Surrogate-model predictions

When the Ba_Si–Ti_Si pair in beta-Si3N4 is calculated with estimated HSE06 hybrid DFT (remark: shallow levels aren't counted), the (-/2-) defect level below the bottom of the conduction band is 3.4 eV.

When the Mg_In–Y_In pair in InGaZnO4 (space group P2/m) (ordered alloy structure) is calculated with surrogate HSE06 hybrid DFT (remark: shallow levels aren't counted), the (+/0) defect level below the bottom of the conduction band is 2.81 eV.

We ran ML-predicted HSE06 hybrid DFT on the complex formed by a scandium-for-hafnium substitution and a vanadium interstitial in polar orthorhombic HfO2 (space group Pca21) (remark: shallow levels aren't counted) and found that its (3+/2+) defect level below the bottom of the conduction band is 5.8 eV.

When the Sc_Ga–Cu_i pair in zinc-blende GaP is calculated with surrogate HSE06 hybrid DFT (remark: shallow levels aren't counted), the (+/-) defect level below the bottom of the conduction band is 0.34 eV.

When the Al_Ge–S_Si pair in zinc-blende Si0.5Ge0.5 (ordered alloy structure) is calculated with ML-HSE06 hybrid DFT (remark: shallow levels aren't counted), the (+/0) defect level below the bottom of the conduction band is 0.33 eV.

When Li on Mo's site next to N on S's site in 2H-MoS2 (space group P63/mmc) is calculated with ML-predicted HSE06 hybrid DFT (remark: shallow levels aren't counted), the (0/-) defect level below the bottom of the conduction band is 1.07 eV.

When the Mg_Ga–Mo_Ga pair in monoclinic Ga2O3 is calculated with estimated HSE06 hybrid DFT (remark: shallow levels aren't counted), the (+/0) defect level below the bottom of the conduction band is 1.73 eV.

When the K_Si–H_i pair in α-quartz SiO2 (space group P3221) is calculated with ML-HSE06 hybrid DFT (remark: shallow levels aren't counted), the (2+/+) defect level below the bottom of the conduction band is 7.48 eV.

We ran ML-HSE06 hybrid DFT on the Hf_Zn–Si_Zn pair in cubic ZnS (remark: shallow levels aren't counted) and found that its (+/0) defect level below the bottom of the conduction band is 0.75 eV.

When the K_i–Li_i pair in cubic GaSb is calculated with ML-estimated HSE06 hybrid DFT (remark: shallow levels aren't counted), the (2+/0) defect level below the bottom of the conduction band is 0.1 eV.

When the C_Al–Ti_Al pair in wurtzite AlN is calculated with estimated HSE06 hybrid DFT (remark: shallow levels aren't counted), the (+/0) defect level below the bottom of the conduction band is 2.15 eV.

When the C_Se–N_i pair in 2H-WSe2 is calculated with ML-predicted HSE06 hybrid DFT (remark: shallow levels aren't counted), the (+/0) defect level below the bottom of the conduction band is 1 eV.